Surrogate-model predictions (not simulated directly):

[ML-r2SCAN+rVV10] film of Pna2_1 ZnGeN2 (100) on Pm-3m ZrRu (110), coincidence cell 4 (remark: this method failed a lab check): interfacial work of separation = 3.36 J m⁻²
[ML-r2SCAN meta-GGA] ordered Cu3Te0.5S3.5 (P-1), paired Cu-on-S and S-on-Cu antisites, charge: 0: energy required to interchange two atoms on nearby lattice sites = 1.62 eV
[ML-r2SCAN meta-GGA] CuSiAu4 (C2/m): estimated band gap = 0.00 eV
[ML-r2SCAN meta-GGA] BeMgGe2P4 (I-4), paired Be-on-Mg and Mg-on-Be antisites, charge: 0: energy required to interchange two atoms on nearby lattice sites = -0.13 eV